| Formula | Symmetry | System | Method | Remark | E_f(q = -1, E_F = E_VBM) [eV] |
|---|---|---|---|---|---|
| CaSO4 | Pnma | interstitial O, in the growth that favours it most | ML-r²SCAN with HSE06 band edges | further charges may be stable | 7.1 |
| monoclinic CsHgGaSe3 | C2/c | La-on-Hg substitution, under the most favorable growth conditions for the defect | ML-r²SCAN with HSE06 band edges | further charges may be stable | 4.0 |